Learned estimates of DFT results for materials that may not exist.

According to ML-HSE, SnAtBr (space group P3m1) has an estimated band-gap energy of 2.10 eV.
At the ML-r²SCAN level, the Ba–H antisite pair in Ba6H8S (space group R-3) (charge: 0) shows a formation energy of a close antisite pair of 3.65 eV.
According to ML-r2SCAN with HSE06 band edges, interstitial O in C14H16CdN10O8 (space group P-1) (remark: further charges may be stable) has a (+1/0) charge transition level above the VBM of 0.78 eV.
At the ML-r²SCAN level, Sr2AmTiO6 (strontium americium titanium oxide) (space group I41/acd) (evaluated at temperature T = 300 K) shows a monoisotopic lattice thermal conductivity of 2.34 W/m-K.
At the ML-r2SCAN+rVV10 level, amorphous Au57La37Sr6 oxide (remark: a learned potential made the glass) shows a formation energy E_f of -2.10 eV per atom.
According to ML-r²SCAN, the (01-12) surface of BiCd2InO6 (space group R3) (from the bulk band edges) has a VBM depth below vacuum of 6.54 eV.
At the ML-r2SCAN+rVV10 level, the Cu–Be antisite pair in Cu2BeCdTe3S (space group Cm) (charge: 0) shows a formation energy of a close antisite pair of -0.05 eV.
At the ML-r²SCAN level, silicon aluminum strontium oxide glass (Si0.55Al0.35Sr0.1O1.725) (remark: a learned potential made the glass) shows an estimated bandgap with tail states of 4.51 eV.
According to ML-r2SCAN+rVV10, I4/mcm Ta2Si(112) on top of Cm ScAl3N4(010) [wurtzite (11-20)] (remark: this method failed a lab check) has a work of separation W_sep of 2.47 J/m2.
At the ML-r2SCANh level, K7FrV8O16F16 (space group Pm) shows a high-frequency dielectric constant of 2.82.
At the ML-r²SCAN level, KNa2BiO4 (potassium sodium bismuth oxide) (space group C2/m) shows a high-frequency dielectric constant ε∞ (r2SCAN) of 3.57.
According to ML-r²SCAN, Rh alloyed with Cu (T = 750 K) has a grain boundary segregation free energy of -0.24 eV.
At the ML-r2SCAN+U level, Y3ScNi4O14 (yttrium scandium nickel oxide) (space group P21/m) (remark: without LO-TO splitting) shows a top zone-centre optical mode of 697 cm-1.
According to ML-r²SCAN, the (001) surface plane of Y2Ti2Si2C (space group C2/m) has a surface formation energy of 1.36 J/m2.
At the ML-r2SCAN+rVV10 level, Pna21 MgSiN2(100) on top of F-43m SiGe(110) (remark: this method failed a lab check) shows a work of separation W_sep of 1.97 J/m2.
At the ML-r²SCAN level, SrGe3S4 (space group Pm) shows a ΔEf of -0.81 eV per atom.
According to ML-r2SCAN+rVV10, Tl(0001)/K2NiF4-type Sr2TiO4(001) (remark: this method failed a lab check) has a work of separation W_sep of 0.56 J/m2.
According to ML-r2SCAN+rVV10, Se-In glass (34 at.% In, balance Se) (remark: a learned potential made the glass) has an elastic modulus (E) of 30.4 GPa.
According to ML-r2SCAN+D3, amorphous Te38Se62 (remark: a learned potential made the glass) has an energy of formation of 0.07 eV per atom.
At the ML-HSE level, Ra2PaGe2PbF18 (space group Fm-3m) shows an estimated band-gap energy of 2.91 eV.
According to an ML model of the study of a defect (r2SCAN, against HSE06's band edges), a substitutional fluorine impurity at the oxygen site in CdB2S2O10 (space group F-43m) (remark: further charges may be stable) has an E_f(defect) at EF = (EV + EC)/2 for the most favorable chemical potentials of 1.08 eV.
According to ML-r²SCAN, Pd2PbBi2Ge3O12 (space group P-1) has a high-frequency dielectric constant of 5.36.
According to ML-r²SCAN, Y3O4 (yttrium oxide) (space group Cmmm) has an elastic shear modulus of 71 GPa.
At the ML-HSE level, the (001) surface of CaMo3Se4 (space group P-1) (from the bulk band edges) shows a VBM depth below vacuum of 3.93 eV.